ordered SrSe₀.₂S₀.₈ (space group P6₃/mmc) by ML-DFT (r2SCAN) → predicted direct-gap volume deformation potential aV 1.66 eV
Rb₄CeY₃S₈ (space group R3̄m) by ML-r²SCAN+rVV10 → spacing between the uppermost valence band and the next one of like spin 2.142 eV
Cd₂SiS₄ (space group Fddd) by ML-r²SCAN + spin-orbit coupling → CB spin-splitting coefficient α 0.0000 eV Å
Ti9Cu2V18Bi8 (space group P4/mbm) by ML-DFT (r2SCAN) → cell volume per atom 17.3 A^3/atom
Mg₃Pt₂Ag (space group Cmmm) by ML-DFT (r2SCAN) → longitudinal sound velocity 4.01 km s⁻¹
Na₈TiAs₄ (space group Fd3̄m), hydrogen at an interstitial site by ML-r²SCAN, against HSE06's band edges → ionization energy of the deepest defect level, measured from the nearer band edge 0.73 eV
ScSbSe₃ (space group P2₁/m) by ML-r²SCAN+rVV10 → vib. free energy (1000 K) -441 meV atom⁻¹
Ba5Ho8Co4O21 (space group I4/m) by ML-r²SCAN+U → 66 component of the elastic stiffness tensor in Voigt notation 57.0 GPa
ordered Y₃SiS₁.₅Se₀.₅ (space group C2/m) by ML-r²SCAN+rVV10 → ρ_calc 4.62 g/cm^3
BaCaAu₃ (space group Cmcm) by ML-DFT (r2SCAN) → imaginary dielectric function ε2 (interband only) at 0.5 eV 37.5
Ca₂YGaTe₅ (space group Cmc2₁) by ML-r²SCAN+rVV10 → effective mass of holes in the c direction 1.28 m₀
Zr₅Bi₂ (space group C2/c) by ML-DFT (r2SCAN) → daylight transmission at 10 nm thickness 22.2 %
Tl₄Ce₃NpS₈ (space group R3̄m) by ML-r²SCAN+rVV10 shifted to the HSE06 gap → n (E ∥ c, λ = 589 nm) 2.51
Sm₂Se₂O₇ (space group Cmme), temperature: 300 K by ML-DFT (r2SCAN) → phonon thermal diffusivity 1.34 mm²/s
In(101) coating on La₂SiO₅(100) (X1 oxyorthosilicate type) by ML-r²SCAN+rVV10 (remark: this method failed a lab check) → metal–substrate work of adhesion Wa (not exceeding 2σ_metal) 0.75 J m⁻²
Ca₃Ag₂Ge₂ (space group C2/m) by ML-DFT (r2SCAN) → B/G ratio 1.89